Calculated results with some random noise added

[approximate r²SCAN] MoS2 (P6_3/mmc, No. 194), interstitial Al diffusion, bulk 2H, +1 charge state: migration barrier (within the (0 0 1) plane) = 1.39 eV
[approximate r²SCAN] CdTe (F-43m), Ni migration by the interstitial mechanism, zinc-blende, charge +1, unpaired electrons: 1 (remark: The search reached its limit of time before it had tried every likely hop, so a lower path is likelier than usual): migration barrier (in all three dimensions) = 0.34 eV
[approximate HSE06] TiO2 (I41/amd), In migration by the vacancy mechanism, anatase, on Ti's site, paired with a vacancy of Ti, charge -5 (remark: The guest and the vacancy have formal charges of one sign, so they may repel, and be kept together only by the definition): migration barrier (along [0 1 0]) = 2.2 eV
[approximate r²SCAN] HfO2 (Pca2_1, No. 29), interstitial Cr diffusion, polar orthorhombic, neutral, unpaired electrons: 2 (remark: If the spin changes on the way, to 4 unpaired electrons, the barrier in r2SCAN could be as low as 1.75 eV; If the spin changes on the way, to 4 unpaired electrons, the barrier in HSE06 could be as low as 1.60 eV): migration barrier (along [0 0 1]) = 2.57 eV
[approximate r²SCAN] ZrO2 (P21/c), Ta migration by the vacancy mechanism, monoclinic, on Zr's site, paired with a vacancy of Zr, charge -3: migration barrier (along [0 0 1]) = 3.44 eV
[approximate r²SCAN] YF3 (Pnma, No. 62), interstitial Zn diffusion, orthorhombic, neutral: migration barrier (along [0 1 0]) = 0.84 eV
[approximate HSE06] In2O3 (Ia-3, No. 206), interstitial C diffusion, bixbyite, +4 charge state: migration barrier (in all three dimensions) = 1.67 eV
[approximate HSE06] BN (F-43m, No. 216), interstitial Mn diffusion, zinc-blende, +2 charge state, unpaired electrons: 1 (remark: If the spin changes on the way, to 3 unpaired electrons, the barrier in r2SCAN could be as low as 2.72 eV; If the spin changes on the way, to 3 unpaired electrons, the barrier in HSE06 could be as low as 2.59 eV): migration barrier (in all three dimensions) = 3.24 eV
[approximate r²SCAN] WSe2 (P63/mmc), Sb migration by the interstitial mechanism, bulk 2H, charge 0, unpaired electrons: 1 (remark: r2SCAN's barrier changed by -0.13 eV from the smaller supercell to the larger, so it may not be converged in the cell's size): migration barrier (within the (0 0 1) plane) = 0.01 eV
[approximate r²SCAN] GaN, interstitial Ru diffusion, +2 charge state (remark: At the highest saddle the closed shell isn't the lowest electronic state; If the spin changes on the way, to 2 unpaired electrons, the barrier in r2SCAN could be as low as 2.25 eV; If the spin changes on the way, to 2 unpaired electrons, the barrier in HSE06 could be as low as 2.46 eV): migration barrier (within the (0 0 1) plane) = 2.55 eV
[approximate r²SCAN] ZrSiO4 (I4_1/amd, No. 141), interstitial Pt diffusion, zircon-type, neutral: migration barrier (along [0 0 1]) = 0.47 eV
[approximate HSE06] ZnO (P63mc), Pt migration by the interstitial mechanism, wurtzite, charge 0: migration barrier (within the (0 0 1) plane) = 1.84 eV
[approximate r²SCAN] Sc2O3 (Ia-3, No. 206), interstitial Ti diffusion, bixbyite, +4 charge state (remark: r2SCAN's barrier changed by -0.44 eV from the smaller supercell to the larger, so it may not be converged in the cell's size; In r2SCAN a form with the displaced host atom further from the guest, or the host further rearranged, lies up to 0.1 eV below the lowest compact form): migration barrier (in all three dimensions) = 1.83 eV
[approximate HSE06] CaF2 (Fm-3m), Zn migration by the interstitial mechanism, fluorite-type, charge +2: migration barrier (in all three dimensions) = 2.05 eV
[approximate r²SCAN] HfSiO4 (I4_1/amd, No. 141), interstitial As diffusion, zircon-type, +3 charge state: migration barrier (in all three dimensions) = 1.52 eV
[approximate HSE06] ZnTe, vacancy-assisted diffusion of substitutional Cu on Zn sites, -3 charge state (remark: The guest and the vacancy have formal charges of one sign, so they may repel, and be kept together only by the definition): migration barrier (in all three dimensions) = 1.37 eV